ML estimates for known or invented materials (not calculations)

According to ML-r²SCAN, Ca7Pd4Al13 intermetallic (P4/m, no. 83) has an ω_p of 2.8 eV.
At the ML-HSE level, a-Te51Ge34Si15 (remark: a learned potential made the glass) shows an estimated E_gap (excl. tail states) of 1.4 eV.